ML-r2SCAN+U gives a BaMn(PO4)2(11-2) slab (space group C2/m, No. 12) an ionisation energy of 7.5 eV.
ML-r2SCAN gives crystalline NbWC2/a-HfO2 (remark: a learned potential made the glass; this method failed a lab check) an effective work function (EWF) of 4.2 eV.